# A fitted model's guesses for possibly hypothetical materials (not first-principles results)

ML-HSE predicts that interstitial Li in TiO2 in Pbca (remark: further charges may be stable) has a (+/0) donor level above the valence band of 3.76 eV. ML-HSE06 with spin–orbit coupling predicts that the In0.125Al0.0625Ga0.8125As0.75Sb0.25/Al0.4375Ga0.5625As0.9375Sb0.0625 heterojunction on AlP(001) (remark: this method failed a lab check) has a barrier height for electrons going from In0.125Al0.0625Ga0.8125As0.75Sb0.25 to Al0.4375Ga0.5625As0.9375Sb0.0625 of 0.10 eV. ML-r2SCAN+rVV10 with HSE06 band edges predicts that the vanadium(110)–Hf-terminated orthorhombic perovskite-structured strontium hafnate (101) interface has a Schottky barrier to the conduction band of 1.75 eV. ML-r²SCAN predicts that a (11-1)-oriented Si3Ge3Ru4Pt2 surface in C2/m has a surface energy per unit area of 1.60 J m⁻².